Estimates, from a fitted model

# ML-estimated band gap [eV]; ML-estimated enthalpy of formation [eV/atom]; ML-estimated thermal conductivity [W/(m K)]; ML-estimated melting temperature [kelvins]
Cs2SiS3 is 3.86, -1.39, 0.76, 993
MnZn2O4 is 2.01, -1.85, 3.31, 1551
Cs0.9In0.1Tl0.84Cl3 is 2.53, -1.53, 0.446, 657
LiSrP is 2.10, -1.11, 3.54, 1585
Ca0.8Sr1.2IN is 2.57, -1.38, 1.80, 1484
Fe0.1Pb0.9Cl2 is 3.20, -1.24, 0.55, 755
ScClF2 [R-3m] is 6.59, -3.64, 6.0, 1485
Ge3BiI12Br3 is 1.89, -0.41, 0.349, 513
RbCeCdS3 is 2.62, -1.71, 1.20, 1476
AlP0.66As0.34 is 2.21, -0.76, 29.4, 2194
Na2SiCdHg2S6 is 2.58, -0.78, 0.50, 1001
Tl2Fe3H3O9 is 1.96, -1.25, 3.37, 1044
K2NaO0.2S0.8Br6 is 2.43, -1.22, 0.481, 571
CsGaO2 is 4.92, -2.12, 3.14, 1634
InP0.95Bi0.05 is 1.13, -0.32, 15.8, 1186
Rb2Ca3V8Sn4O32 is 2.75, -2.45, 2.58, 1457
MnAg6S4 [P63mc] is 1.17, -0.31, 0.369, 1136
NaSc0.02Lu0.98S2 is 3.92, -2.07, 3.58, 1916
LiCu1.6Cr0.4O2 is 2.44, -1.45, 1.96, 1371
KLaTe2O8 is 3.48, -1.94, 2.30, 1476
PrCrS3 is 1.22, -1.64, 1.81, 1778
Be2K6Te5 is 3.00, -1.00, 1.07, 992
BaGd0.7Y1.3O4 [Pnma] is 5.10, -3.63, 1.89, 2327
Ba1.9Sr0.1GaSe4 is 2.14, -1.69, 0.73, 1404